Surrogate-model predictions

I41/a SrWO4(001) on Pn-3m Ag2O(100) was studied in ML-r2SCAN+rVV10, where its work of separation W_sep equals 0.86 J m-2.

a film of Al(110) on Hf5Ge3(10-11) was studied in ML-r2SCAN+rVV10, where its work of separation W_sep equals 2.79 J m-2.

Within ML-r2SCAN+rVV10, a film of ThRh3(100) on Ag(100) is found to have a work of separation W_sep of 3.6 J m-2.

Within ML-r2SCAN+rVV10, a film of HfTe2(0001) on ScPt(111) is found to have a work of separation W_sep of 1.17 J m-2.

Within ML-r2SCAN+rVV10, P63/mmc AlTi4N3(0001) on R-3m RbErS2(0001) (remark: this method failed a lab check: work of separation) is found to have a work of separation W_sep of 0.4 J m-2.

a film of Fe(100) on BeO2H2(011) was studied in ML-r2SCAN+rVV10 (remark: this method failed a lab check: work of separation), where its work of separation W_sep equals 0.43 J m-2.

Imm2 Cu2GeTe3(121) on C2/c SnNb2O6(100) was studied in ML-r2SCAN+rVV10 (remark: this method failed a lab check: work of separation), where its work of separation W_sep equals 0.45 J m-2.

Within ML-r2SCAN+rVV10, a film of TiSi2(111) (Fddd) on AlAs(110) (remark: this method failed a lab check: work of separation) is found to have a work of separation W_sep of 1.14 J m-2.

a film of ScB12(111) on CoGa3(111) was studied in ML-r2SCAN+rVV10, where its work of separation W_sep equals 2.98 J m-2.

Within ML-r2SCAN+rVV10, a film of PtSb(10-10) on TaNi2(001) is found to have a work of separation W_sep of 2.75 J m-2.

a film of perovskite CaSnO3(001) on Si3Ge(112) [diamond structure (110)] was studied in ML-r2SCAN+rVV10, where its work of separation W_sep equals 2.55 J m-2.

Within ML-r2SCAN+rVV10, the RuAl(110)/BaO(110) interface (remark: this method failed a lab check: a work of adhesion's change between two substrates) is found to have a work of separation W_sep of 1.25 J m-2.

a film of Pt2Si3(10-10) on HfMo2(100) was studied in ML-r2SCAN+rVV10, where its work of separation W_sep equals 4.58 J m-2.

Within ML-r2SCAN+rVV10, the Al3Sc(111)/SnO2(101) interface (remark: this method failed a lab check: a work of adhesion's change between two substrates) is found to have a work of separation W_sep of 3.71 J m-2.

I4/mcm AgAuF4(112) on Pnma YF3(101) was studied in ML-r2SCAN+rVV10, where its work of separation W_sep equals 0.56 J m-2.

Within ML-r2SCAN+rVV10, a film of FeNi3(110) on Sb2Se3(100) (remark: this method failed a lab check: work of separation) is found to have a work of separation W_sep of 2.21 J m-2.